formula	symmetry	theory	remark	result
Bi4 Sc3 Se1	Pm	ML-r²SCAN+rVV10, quasi-harmonic to first order	-	αV/3 at 300 K (r2SCAN) 14.5 ppm/K
SrSn0.25Ti0.75O3/LaScO3 on NdScO3(001)	-	an ML model of a dielectric-dependent hybrid with spin–orbit coupling	this method failed a lab check	valence band step from LaScO₃ to SrSn₀.₂₅Ti₀.₇₅O₃ 0.09 eV
F-43m AlAs(110) on R-3m KPrTe2(10-14), fit 2	-	ML-r²SCAN+rVV10 with HSE06 band edges	4f levels left out	valence band step from KPrTe₂ to AlAs -0.28 eV
Ge3 Rh1 Th1	I4mm	ML-PBEsol with spin–orbit coupling	-	electron-phonon resistivity at 300 K 35.1 μΩ-cm